The numbers that follow are not calculations or measurements: all are machine-learned estimates of what the specified method would give. Some random noise has been added.

At the estimated DFT-HSE06 level, the binding energy (positive if they attract) (between neutral defects) for La on Ge's site next to interstitial O in zinc-blende SiGe (F-43m, an ordered alloy) is 1.43 eV.
The overall cluster binding energy (all species neutral, positive when more stable than the fully separated parts) obtained with estimated DFT-HSE06 for a cluster of two Ga and two S substituted next to a vacancy in diamond cubic Si is about 7.56 eV.
For Y on Ge's site next to Zr on Ge's site in zinc-blende SiGe (F-43m, an ordered alloy), the binding energy (positive if they attract) (between neutral defects) expected from estimated DFT-HSE06 is 1.2 eV.
For the Sr–vacancy pair in α-Ge, the estimated DFT-HSE06 binding energy (positive if they attract) (between neutral defects) is about 2.85 eV.
Estimated DFT-HSE06 incremental binding energy (separate cluster and interstitial minus the combined complex, all neutral) for the defect in diamond cubic Si (Fd-3m) made by adding the Co_i defect to a single SnV defect: about 3.2 eV.
For the binding energy (positive if they attract) (between neutral defects) of the Be–Ta complex (Be_Si–Ta_Si) in zincblende Si0.5Ge0.5 (No. 216, alloy with ordered site occupancy), estimated DFT-HSE06 yields 0.90 eV.
